Fe(110) deposited on NaCl(001) (rock salt structure) by ML-r2SCAN+rVV10 with HSE06 band edges → n-type Schottky barrier 2.46 eV
GaHf (061) in Cmcm, #63 by ML-DFT-PBEsol → work function Φ 4.44 eV